At the ML model of the study of adsorption in HSE06 (starting from r2SCAN's structures) level, a (100)-oriented orthorhombic Al$_{9}$Hg$_{3}$I$_{3}$O$_{26}$ surface (space group Pnma) shows a ΔE$_{ads}$(CO) at the HSE06 level of -0.87 eV.
At the ML-r2SCAN+rVV10 level, a-LaHfSiZrO$_{x}$ (La:Hf:Si:Zr = 44:28:14:14) (remark: a learned potential made the glass) shows a density ρ of 6.53 g cm⁻³.
According to ML-r²SCAN, a neutral oxygen vacancy defect ($\mathrm{v_{O}}$) in trigonal Li$_{2}$Sr$_{2}$Mg$_{2}$SiOSe$_{2}$ (space group P-3m1) (O-rich) has an E$_{form}$ of 6.23 eV.
According to ML-r2SCAN+rVV10, P63/mmc Ru(0001) on Cm ScGa3N4(010) [wurtzite (11-20)] (remark: this method failed a lab check) has an interfacial work of separation of 2.51 J/m^2.
At the ML-r2SCAN, quasi-harmonic to first order level, orthorhombic Ga$_{3}$TaO$_{7}$ (space group C222$_{1}$) shows a mean linear thermal expansion coefficient at 300 K from r2SCAN of 3.8 ppm/K.
At the ML-r²SCAN level, trigonal MgRhIO$_{6}$ (space group P312) shows an electron band mass of 1.26 m0.
At the ML-r²SCAN level, HoZr5Fe4B6P4 (space group P42/n) shows an incompressibility of 171 GPa.
At the ML-r2SCANh level, trigonal Cu$_{14}$Ag$_{2}$As$_{8}$SO$_{31}$ (space group P-3m1) shows a predicted bandgap energy of 1.27 eV.